# Neural-network predictions for materials that may not exist

[ML-DFT (r2SCAN)] Cu4Si in R-3: energy of formation = -0.04 eV/atom
[ML-DFT (r2SCAN)] Ru3Zr2Pt3 in Pmmm: energy of formation = -0.72 eV/atom